crystal; space group; system; method; remark; result
W(N) alloy at 500 K; -; -; ML-DFT (r2SCAN); -; free energy of segregation to grain boundaries -2.88 eV
LiMoO3(ClO3); P2_1/c; -; ML-DFT (r2SCAN); -; hole mass 8.7 m_e
(02-21) CaSc3As3 surface; R3c; -; ML-DFT (r2SCAN); -; surface energy 1.02 J/m2
Al(W) alloy at 550 K; -; -; ML-DFT (r2SCAN); -; free energy of segregation to grain boundaries -0.36 eV
BaCa9W10O40; I-4; (211) surface; ML-DFT (r2SCAN); -; surface energy 0.66 J/m2
Be4Si2PN7; C2; -; an ML model of a calculation of effective masses (r²SCAN on HSE06's structure, without spin-orbit coupling); -; mean hole mass 1.26 mₑ
(001) zirconium tritelluride surface; Cmcm; -; ML-DFT (r2SCAN); -; work function 5.09 eV
amorphous Ta52Si48 oxide; -; -; ML-DFT (r2SCAN); a learned potential made the glass; formation energy -2.93 eV/atom
(221) Zn2Si3O8 surface; P4_332; -; ML-RPBE; -; adsorption energy of H by RPBE 0.22 eV
Ba2Cu2Bi2S; I4/mmm; -; ML-r²SCAN+rVV10; -; plasma frequency 3.09 eV
(132) MgBe6Hg2Te6S3 surface; Fdd2; -; ML-DFT (r2SCAN); -; ionization energy 5.73 eV
cobalt; Pm-3n; dilute-limit Mo incorporation; ML-DFT (r2SCAN); -; heat of solution from its element 0.57 eV
amorphous B oxide; -; -; ML-r²SCAN with HSE06's shift; "a learned potential made the glass; this method failed a lab check"; estimated Tauc gap 8.06 eV
amorphous SiO2/HfO2 stack with an oxide layer whose cations are 75% samarium and 25% gallium; -; -; ML-DFT (r2SCAN); "a learned potential made the glass; this method failed a lab check; the HfO2 is largely crystalline"; threshold shift -0.390 V
InxGa1−xAs (x = 0.625)/GaAs1−xSbx (x = 0.1875) interface (substrate: GaAs(001)); -; -; ML-HSE06 + SOC; this method failed a lab check; electron barrier from the first layer into the second 0.46 eV
GaCuNi3HgTe7; R3; (11-26) surface; ML-DFT (r2SCAN); -; surface energy 0.34 J/m2
Y2Al3GaNi4; R-3m; Al migration by the interstitial mechanism, path: the easiest; ML-r²SCAN on a learned potential's paths; -; migration barrier 0.63 eV
Fr2SnAs2; P4/m; -; ML-hybrid DFT (HSE06); -; estimated band gap 1.23 eV
Zr2SnO6; C2/m; Zr on O's site; ML-hybrid DFT (HSE06); further charges may be stable; transition level above valence band (0/-1) 3.88 eV
lithium bismuthide; Fm-3m; missing bismuth atom (v_Bi), Δμ at the growth limit of lowest defect ΔHf; ML-r²SCAN+rVV10 with HSE06 band edges; further charges may be stable; formation energy with Fermi level in mid gap 1.36 eV
(102) TiTa3N6 surface; F222; -; ML-DFT (r2SCAN); -; work function 4.28 eV
amorphous Y49Al34Sb17 oxide; -; -; an ML model of a learned potential; -; density 4.44 g/cm³
MgMnNa(SbO4)3; Cc; -; ML-PBEsol+U; -; static dielectric constant 14.5
amorphous Si88Sc12 oxynitride with 24% N; -; -; ML-DFT (r2SCAN); a learned potential made the glass; estimated gap with tail states 3.37 eV
In0.1875Al0.5Ga0.3125Sb/Cd0.875Mg0.125S0.875Se0.125 on InP(001); -; -; ML-HSE06 + SOC; this method failed a lab check; electron barrier from the first layer into the second -0.79 eV
Pt3Sn(111) on IrO2(100) (rutile structure); -; -; ML-r²SCAN+rVV10; this method failed a lab check; work of separation 2.28 J/m²
(100) Sn4O5 surface; P4_2/nmc; from the bulk band edges; ML-DFT (r2SCAN); -; ionization energy 5.02 eV
lanthanum niobate; Cmc2_1; -; ML-hybrid DFT (HSE06); -; estimated band gap 4.48 eV
Rb2Hg3Sn2S8; P21/c; -; ML-r²SCAN+rVV10; -; bulk modulus 21.6 GPa
CsNbO3; Cmcm; -; ML-r²SCANh; without LO-TO splitting; highest zone-center phonon frequency 945 cm-1
CuMg2InS4; I-42m; nickel incorporated on the indium sublattice (Ni_In); ML-r²SCAN with HSE06 band edges; further charges may be stable; transition level above valence band (+1/0) 0.39 eV
PdCrO4; Fmm2; missing oxygen atom (v_O); ML-r²SCAN with HSE06 band edges; further charges may be stable; transition level above valence band (0/-1) 1.16 eV